Predictions of a model fitted to DFT for possibly hypothetical materials (not simulated directly).

Crystal, Method, Remark, Result
La0.5Bi0.5ScO3/YGaO3 on NdGaO3(001), an ML model of a dielectric-dependent hybrid + spin-orbit coupling, this method failed a lab check, band offset VBM(La0.5Bi0.5ScO3) − VBM(YGaO3) 1.13 eV
La0.5Y0.5ScO3/BaTiO3 on AgTa0.25Sb0.75O3(001), an ML model of a dielectric-dependent hybrid + spin-orbit coupling, this method failed a lab check, band offset VBM(La0.5Y0.5ScO3) − VBM(BaTiO3) -0.23 eV
"Sr0.5Pb0.5Zr0.75Hf0.25O3–yttrium indium oxide heterointerface, pseudomorphic on SrTiO3(001)", an ML model of a dielectric-dependent hybrid + spin-orbit coupling, this method failed a lab check, band offset VBM(Sr0.5Pb0.5Zr0.75Hf0.25O3) − VBM(YInO3) 0.69 eV
"β-Ga1.5In0.5O3–β-Al0.75In0.5Ga0.75O3 heterointerface, pseudomorphic on β-AlGaO3(010)", an ML model of a dielectric-dependent hybrid + spin-orbit coupling, this method failed a lab check, band offset VBM(β-In0.5Ga1.5O3) − VBM(β-Al0.75In0.5Ga0.75O3) 0.00 eV
"β-In0.5Al1.5O3–β-In0.5Al0.5GaO3 heterointerface, pseudomorphic on β-Al0.25Ga1.75O3(001)", an ML model of a dielectric-dependent hybrid + spin-orbit coupling, this method failed a lab check, band offset VBM(β-Al1.5In0.5O3) − VBM(β-Al0.5In0.5GaO3) -0.50 eV
"lead titanate–LaSc0.25Al0.75O3 heterointerface, pseudomorphic on LaScO3(001)", an ML model of a dielectric-dependent hybrid + spin-orbit coupling, this method failed a lab check, band offset VBM(PbTiO3) − VBM(LaAl0.75Sc0.25O3) 1.07 eV
"sodium antimonate–LaIn0.5Al0.5O3 heterointerface, pseudomorphic on SrTiO3(001)", an ML model of a dielectric-dependent hybrid + spin-orbit coupling, this method failed a lab check, band offset VBM(NaSbO3) − VBM(LaAl0.5In0.5O3) -0.71 eV
"β-In0.5Al1.5O3–β-Ga2O3 heterointerface, pseudomorphic on β-Ga2O3(−201)", an ML model of a dielectric-dependent hybrid + spin-orbit coupling, this method failed a lab check, band offset VBM(β-Al1.5In0.5O3) − VBM(β-Ga2O3) -0.05 eV
"strontium stannate–potassium tantalate heterointerface, pseudomorphic on KNbO3(001)", an ML model of a dielectric-dependent hybrid + spin-orbit coupling, this method failed a lab check, band offset VBM(SrSnO3) − VBM(KTaO3) -0.45 eV
"β-In0.25Al0.75GaO3–β-Al1.25In0.5Ga0.25O3 heterointerface, pseudomorphic on β-Al0.5In0.25Ga1.25O3(001)", an ML model of a dielectric-dependent hybrid + spin-orbit coupling, this method failed a lab check, band offset VBM(β-Al0.75In0.25GaO3) − VBM(β-Al1.25In0.5Ga0.25O3) 0.10 eV
KTa0.5Sb0.5O3/K0.5Ag0.5Ta0.75Sb0.25O3 on SrTiO3(001), an ML model of a dielectric-dependent hybrid + spin-orbit coupling, this method failed a lab check, band offset VBM(KTa0.5Sb0.5O3) − VBM(K0.5Ag0.5Ta0.75Sb0.25O3) -0.69 eV
Ba0.5Sr0.5Zr0.5Hf0.5O3/LaScO3 on SrTiO3(001), an ML model of a dielectric-dependent hybrid + spin-orbit coupling, this method failed a lab check, band offset VBM(Ba0.5Sr0.5Zr0.5Hf0.5O3) − VBM(LaScO3) -0.50 eV
Ba0.5Pb0.5Hf0.25Ti0.75O3/Ba0.5Ca0.5TiO3 on SrTiO3(001), an ML model of a dielectric-dependent hybrid + spin-orbit coupling, this method failed a lab check, band offset VBM(Ba0.5Pb0.5Hf0.25Ti0.75O3) − VBM(Ba0.5Ca0.5TiO3) 0.69 eV
β-AlIn0.5Ga0.5O3/β-Al1.5Ga0.5O3 on β-In0.25Ga1.75O3(001), an ML model of a dielectric-dependent hybrid + spin-orbit coupling, this method failed a lab check, band offset VBM(β-AlIn0.5Ga0.5O3) − VBM(β-Al1.5Ga0.5O3) 0.26 eV
SrHfO3/PbZr0.5Hf0.5O3 on PbHf0.75Ti0.25O3(001), an ML model of a dielectric-dependent hybrid + spin-orbit coupling, this method failed a lab check, band offset VBM(SrHfO3) − VBM(PbZr0.5Hf0.5O3) -1.23 eV
BiAl0.75Sc0.25O3/LaAlO3 on PrScO3(001), an ML model of a dielectric-dependent hybrid + spin-orbit coupling, this method failed a lab check, band offset VBM(BiAl0.75Sc0.25O3) − VBM(LaAlO3) 0.59 eV